Approximate values: calculated results with some random noise added.

Estimated diffusion barrier in the (1 0 0) plane (upper limit) for Pd_i migration in Ga2O3 (gallia) (No. 12, β-phase, doubly positive) (approximate r2SCAN meta-GGA): 1.88 eV.
According to approximate HSE06 hybrid DFT, the (+/0) charge transition level above the VBM for boron on the aluminum site adjacent to beryllium on the aluminum site in AlN (aluminum nitride) (remark: the host may rearrange around B_Al–Be_Al(+1)) equals about 0.87 eV.
Method: approximate HSE06 hybrid DFT; property: pair binding energy (neutral defects, positive if bound); structure: an interstitial carbon atom adjacent to an interstitial oxygen atom in Si (silicon); value: about 1.50 eV.
For antisite gallium on the zinc sublattice adjacent to hafnium on the indium site in InGaZnO4 (IGZO) (No. 10, long-range-ordered alloy), the pair binding energy (EF at midgap, positive if bound) expected from approximate HSE06 hybrid DFT is -0.6 eV.
The approximate HSE06 + spin-orbit coupling result for the segregation energy relative to the bulk of a substitutional tin impurity at the amorphous-Ti0.50Si0.50-on-Si contact (sample 10, atomic plane 1, Si site 2, first shell of 2 Ti and 2 Si) is about -0.55 eV.
For InP/InAs0.5625P0.4375 on InP(001), the conduction band lineup (InAs0.5625P0.4375 measured from InP) expected from approximate HSE06 + spin-orbit coupling is about -0.3 eV.
